| crystal | space group | case | theory | remark | result |
|---|---|---|---|---|---|
| PdZn2O4 | #74 | - | ML-r²SCAN | - | effective mass of electrons 0.62 m_0 |
| amorphous Al44Si29Bi27 oxynitride with 28% N | - | - | ML-r2SCAN+rVV10 | a learned potential made the glass | elastic modulus 110 GPa |
| K3Co2TaN4 | P-1 | (010) surface | ML-r²SCAN | - | specific surface energy 0.32 J/m^2 |
| MnGe3O8 | Immm | - | ML-HSE | - | estimated bandgap 2.87 eV |
| ThLa2H6(101) surface | #139 | - | an ML model of the study of adsorption in HSE06+D4 (starting from r2SCAN's structures) | - | Cl adsorption energy (HSE06+D4) -2.86 eV |
| Fe2RaS4(001) surface | #87 | - | an ML model of the study of adsorption in HSE06 (starting from r2SCAN's structures) | - | ΔE_ads(CO) at the HSE06 level -0.24 eV |
| amorphous C58Hf42 oxide | - | - | ML-r2SCAN with HSE06's shift | a learned potential made the glass; this method failed a lab check | estimated optical gap E_opt from Tauc extrapolation 5.73 eV |
| BiCuS(011) surface | #62 | - | ML-r2SCAN+rVV10 | - | electron work function 4.42 eV |
| Sr2WO5 | C2/c | (001) surface, from the bulk band edges | ML-HSE | - | valence band maximum below the vacuum level 5.17 eV |
| InSb(110) with an Os(10-11) overlayer | - | - | ML-r2SCAN+rVV10 | this method failed a lab check | work of separation (WoS) 2.64 J/m^2 |
| SnBa4Te9O18 | #123 | - | ML-r²SCAN | - | plasma frequency 1.95 eV |
| melt-quenched amorphous Fe77Cr8B12C3 (at.%) | - | - | ML-r²SCAN | a learned potential made the glass | mass per unit volume 7.34 g/cm³ |
| Tl6GeAu2Br10 | #225 | - | ML-r2SCANh | - | heat of formation -0.71 eV atom⁻¹ |
| Zr4SnPt2N2 | P3m1 | (10-11) surface | ML-r²SCAN | - | specific surface energy 1.55 J/m^2 |
| YGeF7(010) surface | #4 | from the bulk band edges | ML-HSE | - | valence band maximum below the vacuum level 11.94 eV |
| Sr8Bi3SbTe2 | C2 | Ru on Sb's site, in the growth that favours it most | ML-r2SCAN+rVV10 with HSE06 band edges | further charges may be stable | formation energy (E_F = E_g/2) 1.99 eV |
| La2SiO5(10-1) on GaAs(110) | - | - | ML-r2SCAN+rVV10 with HSE06 band edges | - | VBO (La2SiO5 − GaAs) -3.12 eV |
| WSeS | #187 | Sc substitutional on W (Sc_W) | ML-r2SCAN+rVV10 with HSE06 band edges | further charges may be stable | (0/-) thermodynamic transition level above the valence band edge 0.09 eV |
| ordered Sr0.5Ca0.5I2(001) surface | #19 | - | ML-r2SCAN+rVV10 | - | specific surface energy 0.26 J/m^2 |
| Al3GdB2N2O12 | #190 | - | ML-HSE | - | estimated bandgap 4.10 eV |
| TiMgTeO6 | #149 | - | ML-HSE | - | electronic part of the relative permittivity (ε_el) 3.89 |
| Co3Sc3C | #227 | paired Co-on-Sc and Sc-on-Co antisites, charge: 0 | ML-r²SCAN | - | formation energy of a pair of neighbouring anti-site defects 2.28 eV |
| HgZn3Ti2Hf6N6 | #129 | - | ML-r²SCAN | - | bulk modulus B 174 GPa |
| Zr15SbO7N17 | P1 | - | ML-HSE | - | estimated bandgap 2.61 eV |
| CrNbO4 | I41md | (100) surface | ML-r²SCAN | - | valence band maximum below the vacuum level 6.39 eV |
| Ga2Pt3GeSi3(001) surface | #59 | - | ML-r²SCAN | - | electron work function 4.67 eV |
| glassy (ZnO)0.6(TeO2)0.34(WO3)0.06 | - | - | ML-r2SCAN+rVV10 | a learned potential made the glass | elastic modulus 60 GPa |
| Au3Al gate on a-ZrO2 | - | - | ML-r²SCAN | a learned potential made the glass | unrelaxed work of separation 1.52 J/m^2 |
| Ta4Nb5Zn | P4/mmm | (113) surface | ML-r²SCAN | - | electron work function 4.06 eV |
| GaReSi | #107 | Zn substitutional on Ga (Zn_Ga) | ML-HSE | further charges may be stable | (0/-) thermodynamic transition level above the valence band edge 0.00 eV |
| WY2O6 | #15 | - | ML-r²SCAN | - | effective mass of electrons 6.9 m_0 |
| diamond(110)/Lu3Si5 interface | - | - | ML-r²SCAN | - | specific interfacial energy 3.57 J/m^2 |